# Learned estimates of DFT results for real and hypothetical materials

Calculations on C3S (space group I4/m, tetragonal) with ML-r2SCAN0 (remark: without LO-TO splitting) yield a highest-frequency Γ mode without LO–TO splitting of 994 cm-1.

Calculations on Zr4AlPd2Au5 (space group R3m, rhombohedral) with ML-r2SCAN yield a predicted E_gap of 0.00 eV.